1. GdP2RbS6 [I4, #79]: ML-r2SCAN mean polar LO phonon energy 23 meV
2. GdO4Pa [R-3m, #166], at 300 kelvin: ML-r2SCAN phonon frequency below which 90% of the heat is carried 284 cm^-1
3. Cs4Ti3S14 [C2/c]: ML-r²SCAN+rVV10 shifted to the HSE06 gap static refractive index n(0) 2.3
4. SrNi2Zn [R-3m]: ML-r2SCAN σ_abs/V for a small spherical nanoparticle in water at λ = 700–1350 nm 7.2 μm²/μm³
5. GeOF2 [Pbcm]: ML-HSE06 predicted E_g^SOC 6.1 eV
6. Ca3Nb4Sc4 [I-43m, #217]: ML-r2SCAN average imaginary part of the interband relative permittivity (800–2500 nm) 44
7. GeNi6O8 [Fm-3m, #225]: ML-r²SCAN+U density-of-states mass of conduction electrons 0.4 m_0
8. SnAg2HgTe4 [I222]: ML-r²SCAN+rVV10 N(E_F) 0.017 per eV per atom
9. bismuth orthoborate [C2/m, #12], at 300 kelvin: ML-r2SCAN percentage contribution of tunneling to thermal conductivity 18
10. Ag4Mg3Sr [R-3m, #166]: ML-r2SCAN minimum unscreened ħω_p over polarizations 4.8 eV
11. Cs5H3I2 [C2/m, #12]: ML-r²SCAN+rVV10 shifted to the HSE06 gap threshold energy for direct absorption of 1 per micrometer 4.0 eV
12. AgMg2O12Pb2V3 [I41/acd, #142]: ML-HSE06 birefringence δ 0.03
13. V4WCo3 [Im-3m]: ML-r2SCAN magnitude of the spin polarisation P at the Fermi energy 62 %
14. Ga2SbSe4 [P4/nnc], interstitial H: ML-HSE06 (remark: further charges may be stable) donor ionization energy (+1/0) 1.2 eV
15. Ag12Au3La4S9Se2 [P2/m, #10]: ML-r2SCAN minimum lattice thermal conductivity κ_min 0.47 W/(m·K)
16. KGdGeO4 [P21/m]: ML-r²SCAN shifted to the HSE06 gap predicted energy difference ΔE (absorption onset minus band gap) 0.19 eV